# Values estimated by a neural network for materials that may not exist (not first-principles results)

Calculations on TiIn4Cu4Sb3S12 in C2/c, #15 with ML-r2SCAN yield a hole effective mass m_h* of 4 m₀. With ML-r2SCAN+rVV10 with HSE06 band edges, we obtain for SrPd2(110) on Mg2NF(001) (remark: this method failed a lab check) a Schottky barrier to the conduction band of 1.5 eV. With ML-r2SCAN+rVV10 with HSE06 band edges, we obtain for 1L-MoS2/Ti3C2Cl2 (remark: this method failed a lab check) a Schottky barrier to the conduction band of 0.5 eV. With ML-r2SCAN+rVV10 and PBEsol+U, we obtain for FrAtCl4 in Cm, #8 a total (electronic + ionic) dielectric constant of 8. Calculations on 1L-ZrS2/Ni(100) with ML-r2SCAN+rVV10 with HSE06 band edges (remark: this method failed a lab check) yield a Schottky barrier to the conduction band of 0.5 eV. With ML-r2SCAN+rVV10, we obtain for cubic TaN(100) on a Ba2CaWO6(110) substrate (remark: this method failed a lab check) a work of interfacial separation of 1.7 J/m². With an ML model of a learned potential, we obtain for silicon strontium yttrium oxide glass (Si0.63Sr0.3Y0.07O1.665) a density of 3.2 g/cc. Calculations on the GaAs0.625P0.125Sb0.25/GaAs1−xPx (x = 0.0625) heterojunction on a (110) GaAs substrate with ML-HSE06 with spin–orbit coupling (remark: this method failed a lab check) yield a band offset VBM(first layer) − VBM(second layer) of 0.4 eV. Calculations on CrSi3(120) surface in Pnma, #62 with ML-r2SCAN yield a surface energy of 1.7 J/m². Calculations on Cs2Gd2Ge3Br2Cl6 in Cc with ML-r2SCAN+rVV10 yield a hole effective mass m_h* of 0.6 m₀. With ML-r2SCAN+rVV10 with HSE06 band edges, we obtain for Nb6C5(021) on Cs2P3(001) (remark: this method failed a lab check) a Schottky barrier to the conduction band of 1.3 eV. Calculations on Ge2VF8 in P321, #150 with ML-r2SCAN yield a shear modulus μ of 8 GPa.